Neural-network predictions for known or invented materials.

With ML-r2SCAN, we obtain for amorphous As56La23Ta21 oxide (remark: a learned potential made the glass) a per-atom formation energy of -2.5 eV atom⁻¹.
With ML-r2SCAN+U and HSE06, we obtain for orthorhombic Mo<sub>2</sub>Si<sub>2</sub>O<sub>7</sub> [Fdd2, orthorhombic] an electronic part of the relative permittivity (ε<sub>el</sub>) of 3.7.
Calculations on an YGe3(010) (Cmcm)/Ag2BaSnSe4(001) (I222) stack with ML-r2SCAN+rVV10 with HSE06 band edges (remark: this method failed a lab check) yield an E<sub>c</sub> − E<sub>F</sub> at the interface of 0.5 eV.
With ML-r2SCAN, we obtain for NaTaAs2O6(As2O7) [P212121] an effective mass of electrons of 0.9 m_0.
With ML-r2SCAN, we obtain for rhombohedral Lu<sub>2</sub>MnN [R-3m, rhombohedral] a rigidity modulus of 63 GPa.
With ML-r2SCAN+rVV10 with HSE06 band edges, we obtain for Ti(0001) on Si-ended La2SiO5(010) (X1 oxyorthosilicate structure) an E<sub>c</sub> − E<sub>F</sub> at the interface of 1.5 eV.
With ML-r2SCAN, we obtain for hexagonal Mo<sub>3</sub>C<sub>2</sub>H [P-6m2, hexagonal] an intraband plasma frequency of 5.7 eV.
With ML-r2SCAN, we obtain for trigonal Nb<sub>12</sub>In<sub>2</sub>Ge<sub>5</sub>Se<sub>6</sub>S<sub>10</sub> [P3m1, trigonal] an intraband plasma frequency of 1.8 eV.
With ML-r2SCAN+rVV10, we obtain for the Ni<sub>3</sub>S<sub>2</sub>(01-12) [R32]/Fe(110) [Im-3m] interface (remark: this method failed a lab check) an interfacial work of separation of 3.3 J/m^2.
Calculations on a (0001) slab of trigonal PtSe<sub>2</sub> [P-3m1, trigonal] with ML-vdW-DF3-opt2 yield a WF of 5.2 eV.
Calculations on a hafnium atom occupying a niobium lattice site (Hf<sub>Nb</sub>) in cubic Ag<sub>3</sub>NbS<sub>4</sub> [P-43m, cubic] with ML-r2SCAN+rVV10 with HSE06 band edges (remark: further charges may be stable) yield a (0/+1) donor level above the valence band of 0.0 eV.
With ML-RPBE, we obtain for the (001) surface of Au6AsSe2 [C2] an adsorption energy of CO calculated with the RPBE functional of -0.2 eV.
Calculations on monoclinic Ca<sub>2</sub>BiGaO<sub>6</sub> [P2<sub>1</sub>/c, monoclinic] (temperature: 300) with ML-r2SCAN yield an average lattice thermal conductivity κ<sub>L</sub> at 300 K without isotope scattering (Boltzmann transport equation, r2SCAN) of 4 W/(m K).
With ML-HSEsol, we obtain for triclinic K<sub>5</sub>Pb<sub>3</sub>MnI<sub>12</sub> [P1, triclinic] a formation enthalpy of -1.2 eV atom⁻¹.
Calculations on Si<sub>0.61</sub>Al<sub>0.25</sub>Ta<sub>0.14</sub>O<sub>1.945</sub> glass with ML-r2SCAN (remark: a learned potential made the glass) yield a per-atom formation energy of -2.9 eV atom⁻¹.
With ML-r2SCAN+rVV10, we obtain for As<sub>37</sub>Ge<sub>40</sub>Te<sub>23</sub> glass (remark: a learned potential made the glass) a Young modulus of 37 GPa.